Rough figures, taken from calculations and perturbed at random

| crystal | symmetry | case | method | remark | result |
|---|---|---|---|---|---|
| InGaZnO4 | P2/m, monoclinic | F in an interstitial position paired with H in an interstitial position (F_i–H_i), long-range-ordered alloy | approximate HSE06 hybrid DFT | F_i can rearrange into a lower defect | binding energy (positive if they attract) (Fermi level at the conduction band's bottom) 0.64 eV |
| wurtzite GaN | - | Ge incorporated on the Ga sublattice paired with Li incorporated on the Ga sublattice (GeGa–LiGa) | approximate HSE06 hybrid DFT | - | binding energy (positive if they attract) (Ge_Ga(+1) + Li_Ga(-2) → Ge_Ga–Li_Ga(-1)) 0.96 eV |
| m-ZrO2 | - | N incorporated on the O sublattice paired with Ti incorporated on the Zr sublattice (NO–TiZr) | approximate HSE06 hybrid DFT | - | transition level above valence band (+2/-1) 2.81 eV |
| zincblende GaP | F-43m, cubic | Mg incorporated on the Ga sublattice paired with Mg incorporated on the Ga sublattice (MgGa–MgGa) | approximate HSE06 hybrid DFT | - | binding energy (positive if they attract) (Mg_Ga(-1) + Mg_Ga(-1) → Mg_Ga–Mg_Ga(-2)) -0.19 eV |
| alpha-Al2O3 | - | Y incorporated on the Al sublattice paired with an O monovacancy (YAl–VO) | approximate HSE06 hybrid DFT | - | binding energy (positive if they attract) (Y_Al(0) + v_O(-2) → Y_Al–v_O(-2)) 1.59 eV |
| β-Ga2O3 | C2/m, monoclinic | Al incorporated on the Ga sublattice paired with Ca incorporated on the Ga sublattice (AlGa–CaGa) | approximate HSE06 hybrid DFT | - | transition level above valence band (0/-1) 0.63 eV |
| CuAu-type InGaAs2 | - | Te incorporated on the As sublattice paired with a Ga monovacancy (TeAs–VGa), long-range-ordered alloy | approximate HSE06 hybrid DFT | - | transition level above valence band (-1/-2) 0.36 eV |
| wurtzite AlN | P63mc | B on Al's site next to Mg on Al's site | approximate HSE06 hybrid DFT | - | transition level above valence band (0/-1) 1.01 eV |
| HfZrO4 | Pc, monoclinic | hafnium–oxygen divacancy (VHf–VO), long-range-ordered alloy | approximate HSE06 hybrid DFT | the host may rearrange around v_Hf–v_O(+1); the host may rearrange around v_Hf–v_O(0) | transition level above valence band (+1/0) 1.69 eV |
| monoclinic HfO2 | P2_1/c, monoclinic | Si incorporated on the Hf sublattice paired with Sr incorporated on the Hf sublattice (SiHf–SrHf) | approximate HSE06 hybrid DFT | some electrons of Si_Hf–Sr_Hf(-4) may be the host's own | transition level above valence band (-2/-4) 5.29 eV |
| cubic Sc2O3 | Ia-3 | Al on Sc's site next to F on O's site | approximate HSE06 hybrid DFT | - | binding energy (positive if they attract) (Fermi level at mid-gap) -0.04 eV |
| 4H-SiC | P63mc | Cl on C's site next to Ga on Si's site | approximate HSE06 hybrid DFT | - | transition level below conduction band (0/-1) 0.41 eV |
| zincblende AlAs | - | Mn hopping between interstitial positions, 2+ charge state, unpaired electrons: 5 | approximate r2SCAN meta-GGA | - | migration barrier (in all three dimensions) 1.11 eV |
| wurtzite ZnO | P63mc | Mg on Zn's site next to S on O's site | approximate HSE06 hybrid DFT | - | binding energy (positive if they attract) (Fermi level at the conduction band's bottom) -0.07 eV |
| zinc-blende InP | F-43m | Be on In's site next to Zn on In's site | approximate HSE06 hybrid DFT | the host may rearrange around Be_In–Zn_In(0) | binding energy (positive if they attract) (between neutral defects) 0.61 eV |
| rutile GeO2 | - | In hopping between interstitial positions, 3+ charge state | approximate r2SCAN meta-GGA | In r2SCAN a form with the displaced host atom further from the guest, or the host further rearranged, lies up to 0.5 eV below the lowest compact form | migration barrier (along [0 0 1]) 1.35 eV |
| diamond-cubic Si | - | Mo hopping between interstitial positions, neutral charge state | approximate HSE06 hybrid DFT | At the highest saddle the closed shell isn't the lowest electronic state; If the spin changes on the way, to 2 unpaired electrons, the barrier in r2SCAN could be as low as 2.26 eV; If the spin changes on the way, to 2 unpaired electrons, the barrier in HSE06 could be as low as 2.20 eV; If the spin changes on the way, to 4 unpaired electrons, the barrier in r2SCAN in the smaller cell could be as low as 2.32 eV | migration barrier (in all three dimensions) 2.66 eV |
| zincblende SiGe | - | As incorporated on the Si sublattice paired with a Si monovacancy (AsSi–VSi), long-range-ordered alloy | approximate HSE06 hybrid DFT | As_Si–v_Si(-2) can rearrange into a lower defect | binding energy (positive if they attract) (As_Si(+1) + v_Si(-3) → As_Si–v_Si(-2)) 1.2 eV |
| α-Ge | - | As on a lattice site paired with Ga on a lattice site (AsGe–GaGe) | approximate HSE06 hybrid DFT | - | binding energy (positive if they attract) (Fermi level at the conduction band's bottom) 0.28 eV |
| rhombohedral LiTaO3 | - | V_O-mediated Cl_O diffusion, 3+ charge state | approximate r2SCAN meta-GGA | The guest and the vacancy have formal charges of one sign, so they may repel, and be kept together only by the definition | migration barrier (within the (0 0 1) plane) 0.97 eV |
| alpha-quartz SiO2 | P3_221, trigonal | Al incorporated on the Si sublattice paired with Mg incorporated on the Si sublattice (AlSi–MgSi) | approximate HSE06 hybrid DFT | Al_Si–Mg_Si(-3) may not be converged | binding energy (positive if they attract) (Fermi level at the conduction band's bottom) -2.44 eV |
| HfSiO4 | I41/amd | H migration by the interstitial mechanism, zircon-type, charge +1 | approximate r2SCAN meta-GGA | - | migration barrier (along [0 0 1]) 0.55 eV |
| rhombohedral LaAlO3 | R-3c | Hf on Al's site next to Hf on Al's site | approximate HSE06 hybrid DFT | - | binding energy (positive if they attract) (Hf_Al(+1) + Hf_Al(+1) → Hf_Al–Hf_Al(+2)) -0.53 eV |
| β-Si3N4 | - | Au hopping between interstitial positions, 1- charge state | approximate r2SCAN meta-GGA | - | migration barrier (along [0 0 1]) 0.15 eV |
| hexagonal BN | - | Ge hopping between interstitial positions, 2+ charge state | approximate r2SCAN meta-GGA | - | migration barrier (within the (0 0 1) plane) 0.36 eV |
| hexagonal La2O3 | P-3m1 | Al on La's site next to Ge on La's site | approximate HSE06 hybrid DFT | - | binding energy (positive if they attract) (between neutral defects) 0.71 eV |
| MgO | Fm-3m | Cl migration by the vacancy mechanism, rock-salt, on O's site, paired with a vacancy of O, charge +1 | approximate r2SCAN meta-GGA | At the highest saddle the closed shell isn't the lowest electronic state | migration barrier (in all three dimensions) 5.25 eV |
| ZnSe | F-43m | Ti migration by the vacancy mechanism, zinc-blende, on Zn's site, paired with a vacancy of Zn, charge 0 | approximate r2SCAN meta-GGA | - | migration barrier (in all three dimensions) 1.34 eV |
| orthorhombic YF3 | - | Sb hopping between interstitial positions, 3+ charge state | approximate r2SCAN meta-GGA | - | migration barrier (along [0 1 0]) 1.1 eV |
| Pt | Fm-3m | vanadium migration by the vacancy mechanism, fcc, on Pt's site, paired with a vacancy of Pt | approximate r2SCAN meta-GGA | In r2SCAN the guest polarises the host, so that the supercell has 14 Bohr magnetons at the lowest form, and 4 at the saddle | migration barrier (in all three dimensions) 1.61 eV |
| α-CaF2 | - | interstitial F paired with H in an interstitial position (F_i–H_i) | approximate HSE06 hybrid DFT | the host may rearrange around F_i(+1) | binding energy (positive if they attract) (Fermi level at the host's own trapped hole's level) -0.2 eV |
| zincblende ZnTe | - | V_Zn-mediated Ti_Zn diffusion, neutral charge state | approximate r2SCAN meta-GGA | - | migration barrier (in all three dimensions) 1.03 eV |